Predictions of a model fitted to DFT for real and hypothetical materials (not first-principles results).

Calculations on CsCdS4 (P212121) with ML-r²SCAN+rVV10 yield a predicted hydrostatic deformation potential of the gap (dE_g/dlnV) of 0.12 eV.
With ML-r²SCAN+rVV10 with HSE06 band edges, we obtain for the trigonal Li2ZrF6(10-10)/tetragonal SnO(001) interface a CBO (Li2ZrF6 relative to SnO) of 2.66 eV.
Calculations on LiCuPSnS4 (Pm, No. 6) with ML-r2SCAN yield a Young's modulus E of 37.8 GPa.
Calculations on amorphous In85Si6Sn4W5 oxide with ML-r²SCAN+rVV10 (remark: a learned potential made the glass) yield a mean cation coordination number of 5.56.
With ML-r2SCAN, we obtain for ScAgAu2Al (I-4m2) an interband contribution to ε_2 at 1.5 eV of 23.1.
Calculations on Pd7InP2Sb2 (C2/m, No. 12) with ML-r2SCAN yield a spectral reflectance R(λ) at 650 nm of 65.8 %.
Calculations on NiIrCuGa (F-43m) with ML-r2SCAN yield an average volume per atom of 12.4 Å³ per atom.
Calculations on Ba4Ca2Re3O12 (P63/mmc, No. 194) with ML-r2SCAN yield an electron density-of-states effective mass of 5.0 m₀.